Surrogate-model predictions

1. quartz (SiO₂) (P3₂21), complex formed by a Nb-for-Si substitution and an Y-for-Si substitution: ML-HSE06 hybrid DFT E_bind (Nb(Si)⁻¹ + Y(Si)⁻¹ ⇌ (Nb(Si)-Y(Si))⁻², positive = bound) -0.36 eV
2. corundum (Al₂O₃), complex formed by a Li-for-Al substitution and a S-for-O substitution: ML-estimated HSE06 hybrid DFT E_bind (Li(Al)⁰ + S(O)⁺² ⇌ (Li(Al)-S(O))⁺², positive = bound) 4.31 eV
3. monoclinic HfO₂, complex formed by a Hf vacancy and Co at an interstitial site: ML-HSE06 hybrid DFT E_bind (V(Hf)⁻¹ + Coᵢ⁺² ⇌ (V(Hf)-Coᵢ)⁺¹, positive = bound) 3.61 eV
4. 4H-SiC (P63mc), Si on C's site next to interstitial Cu: estimated HSE06 hybrid DFT E_bind (Si(C)⁰ + Cuᵢ⁰ ⇌ (Si(C)-Cuᵢ)⁰, positive = bound) 0.53 eV